Q: What does ML-HSE06+SOC give for In0.9375Ga0.0625As0.75Sb0.25/GaAs0.625Sb0.375 on In0.875Al0.125As(001) (remark: this method failed a lab check)?
A: The conduction band offset ΔEc (positive if lower in In₀.₉₃₇₅Ga₀.₀₆₂₅As₀.₇₅Sb₀.₂₅) is 0.33 eV.

Task: estimate the ML-r²SCAN+rVV10 result for amorphous Sb33S43Te24 (remark: a learned potential made the glass).
Answer: mass density 4.69 g/cc

Q: What does ML-DFT (r2SCAN) give for a neutral F vacancy in AgRhF6 [P-1] (F-rich)?
A: The energy of formation is 2.49 eV.

Q: What does ML-HSE06+SOC give for the AlAs₁₋ₓPₓ (x = 0.125)/Al₀.₆₂₅Ga₀.₃₇₅As₀.₅P₀.₅ heterojunction grown on In₀.₅Al₀.₅P(001) (remark: this method failed a lab check)?
A: The valence band offset ΔEv (positive if lower in Al₀.₆₂₅Ga₀.₃₇₅As₀.₅P₀.₅) is -0.12 eV.

Q: What does ML-DFT (r2SCAN) give for Pt₇Ti₉RbN₃ [P1̄]?
A: The estimated band gap Eg is 0.00 eV.

Q: What does ML-DFT (r2SCAN) give for Ga₄PdCa [Cmcm]?
A: The plasma frequency is 5.40 eV.

Task: estimate the ML-DFT (r2SCAN) result for a neutral Hg vacancy (V(Hg)) in Sn₉Hg₁₁K₁₈AsHS₃₉ [P1] (mercury-rich environment).
Answer: energy of formation 0.93 eV

Q: What does ML-HSE06+SOC give for the AlₓGa₁₋ₓAs (x = 0.375)/In₀.₁₈₇₅Al₀.₈₁₂₅As₀.₆₂₅Sb₀.₃₇₅ heterojunction grown on In₀.₂₅Ga₀.₇₅As(001) (remark: this method failed a lab check)?
A: The valence band offset ΔEv (positive if lower in In₀.₁₈₇₅Al₀.₈₁₂₅As₀.₆₂₅Sb₀.₃₇₅) is -0.30 eV.